Estimates, from a fitted model

Columns: ML-estimated Debye temperature [K]; ML-estimated formation enthalpy [eV/at.]; ML-estimated atomic volume [Å³ per atom]; ML-estimated highest phonon frequency [cm⁻¹]
ZrAsS = 390, -1.38, 18.64, 328
Sn6Yb6Lu = 200, -0.77, 27.2, 176
CoCl3 (cobalt(III) chloride) = 230, -0.87, 21.5, 382
LaGeRu = 250, -0.70, 21.6, 242
BMo3 = 550, -0.26, 12.90, 516
P2S3O11 = 290, -1.64, 14.37, 1320
Rh4AgEu = 270, -0.22, 17.14, 252
PtTaGe = 250, -0.51, 15.66, 245